Surrogate-model predictions

1. CrB-type tantalum monoboride (010) covered by tetragonal TiGa$_3$ (112): ML-predicted r²SCAN+rVV10 work of separation 4.19 J/m^2
2. tantalum carbide (110)–lithium (110) interface: ML-predicted r²SCAN+rVV10 (remark: this method has passed no lab check, and failed one on pairs that react) work of separation 2.88 J/m^2
3. orthorhombic platinum tetrafluoride (110) covered by cubic YPt$_3$ (111): ML-predicted r²SCAN+rVV10 (remark: this method failed a lab check: work of separation) work of separation 2.92 J/m^2
4. cubic silicon (100) covered by β-WP$_2$ (010): ML-predicted r²SCAN+rVV10 (remark: this method failed a lab check: work of separation) work of separation 1.49 J/m^2
5. yttrium phosphate (100)–nickel monoaluminide (110) interface: ML-predicted r²SCAN+rVV10 (remark: this method failed a lab check: a work of adhesion's change between two substrates) work of separation 0.71 J/m^2
6. rhombohedral sodium bifluoride (01-12) covered by double perovskite tricalcium tungstate (10-1): ML-predicted r²SCAN+rVV10 work of separation 0.95 J/m^2
7. α-Pt$_2$Si (100) covered by cubic TiW (100) [bcc (100)]: ML-predicted r²SCAN+rVV10 work of separation 4.18 J/m^2
8. tetragonal rubidium tetrafluoroaluminate (001) covered by rhombohedral PdCoO$_2$ (0001): ML-predicted r²SCAN+rVV10 (remark: this method failed a lab check: work of separation) work of separation 0.41 J/m^2